Crystal, Symmetry, Functional, Imaginary part of the interband dielectric function at 1 eV
monoclinic Te5Ni4, #12, ML-r2SCAN, 47
triclinic Zn4Au7Ni, #2, ML-r2SCAN, 40
rhombohedral Ti3TeSe8, #166, ML-r2SCAN+rVV10, 14
SiFeSn6, C2/m, ML-r2SCAN, 47
monoclinic Ta5Si4Ga2, #12, ML-r2SCAN, 35
hexagonal Ir2Ni6In27Zr14Sr3, #191, ML-r2SCAN, 37
Zr6IrP2, P-62m, ML-r2SCAN, 37
orthorhombic Ga3Ti2Nb, #44, ML-r2SCAN, 35
orthorhombic Ni7Cu7Fe7Mg8Ca3, #29, ML-r2SCAN, 39
Ta2PdCu, Pmm2, ML-r2SCAN, 37
orthorhombic Ga2AgY, #63, ML-r2SCAN, 27
ScHf3Pd8, R3m, ML-r2SCAN, 40
Mg3AgAl3Ge2, P-62m, ML-r2SCAN, 21
orthorhombic Cu4Pd4Ho3, #71, ML-r2SCAN, 37
tetragonal Cu2RhV, #99, ML-r2SCAN, 50
tetragonal CuNiLaGe2, #129, ML-r2SCAN, 21